# Values estimated by a neural network for real and hypothetical materials (not calculations)

compound	space group	case	theory	remark	result
MgI2(0001)/Zn2SnO4(001) [spinel (100)]	-	-	ML-r²SCAN+rVV10 with HSE06 band edges	-	valence band offset Ev(film) − Ev(substrate) -0.39 eV
tetragonal Ga5Ru4Lu	P4/nmm	-	ML-r2SCAN	-	modulus of rigidity 77 GPa
SiGe(110)/Ge(111) interface	-	-	ML-r²SCAN+rVV10	this method failed a lab check	W_sep 2.17 J m⁻²
monoclinic Ga3In3Na2As4S4	C2/c	neutral S vacancy, under sulfur-rich conditions	ML-HSE06+D3	-	formation energy E_f 2.83 eV
monoclinic SrYSb2As2Rh2	P2	-	ML-r2SCAN	-	plasma frequency 3.34 eV
Sr6Zr2Se5S5	R-3m	-	ML-r2SCAN	-	predicted band gap 1.25 eV
Co2MnAl(110) on a La3TaO7(001) substrate	-	-	ML-r²SCAN+rVV10 with HSE06 band edges	this method failed a lab check	Schottky barrier to the conduction band 1.82 eV
Sn	I41/amd	dilute W solute	ML-r2SCAN	-	solution energy referenced to the solute's elemental chemical potential 3.08 eV
amorphous SiO2/HfO2 with an oxide layer of 50% Sc and 50% W	-	-	ML-r2SCAN	a learned potential made the glass; this method failed a lab check; the HfO2 is largely crystalline	threshold voltage shift ΔVth -0.140 V
crystalline MgRu electrode on amorphous HfSiO4	-	-	ML-r2SCAN	a learned potential made the glass	work of separation W_sep without relaxation 2.29 J m⁻²
Au(111) on top of Pd2Si(0001) (Fe2P structure)	-	-	ML-r²SCAN+rVV10	this method failed a lab check	W_sep 2.43 J m⁻²
hexagonal Ag18InZn4Mg6Ba3	P-62m	-	ML-r2SCAN	-	modulus of rigidity 18.3 GPa
amorphous As16Te4Se80	-	-	ML-r²SCAN with HSE06's shift	a learned potential made the glass; this method failed a lab check	predicted Tauc optical gap 1.39 eV
tetragonal MoO2(101) on a SrSb2O6(11-20) substrate	-	-	ML-r²SCAN+rVV10 with HSE06 band edges	this method failed a lab check	Schottky barrier to the conduction band 0.86 eV
FeSi2	Cmce	Al on Si's site	ML-r²SCAN with HSE06 band edges	further charges may be stable	E(0/-1) - E_VBM 0.13 eV
Mg2Cd3S5	Cmc21	temperature: 300	ML-r2SCAN	-	Tr(κL)/3 of the isotopically pure material at 300 K (BTE, r2SCAN functional) 5.9 W m-1 K-1
rhombohedral MgSi2P2Cl2	R-3m	-	ML-r²SCAN+rVV10	-	Tr(κL)/3 of the isotopically pure material at 300 K (BTE, r2SCAN functional) 30.3 W m-1 K-1
largely disordered AlIr on amorphous HfO2 with 2 O/nm² between them	-	-	ML-r2SCAN	a learned potential made the glass	work of separation W_sep without relaxation 3.90 J m⁻²
amorphous 84.5ZnO-7Al2O3-8.6WO3 (mol%)	-	-	ML-r2SCAN	a learned potential made the glass	low-frequency dielectric constant 13.0
orthorhombic CsMgPO4·H2O(110)	Pmn21	from the bulk band edges	ML-r2SCAN	-	ionisation energy 5.88 eV
ZrO(SO4)	Pnma	-	ML-r2SCAN	-	bulk modulus B0 111 GPa
orthorhombic Sn2CuBaSe4	Cmcm	-	ML-r²SCAN+rVV10	-	bulk modulus B0 51.3 GPa
In0.5Ga0.5Sb/Al0.125Ga0.875Sb on InP(001)	-	-	ML-HSE06 + spin-orbit coupling	this method failed a lab check	valence band offset Ev(first layer) − Ev(second layer) 0.23 eV
monoclinic IrFe9CN4	C2/m	-	ML-r2SCAN	-	average linear thermal expansivity at T = 300 K 9.2 10⁻⁶/K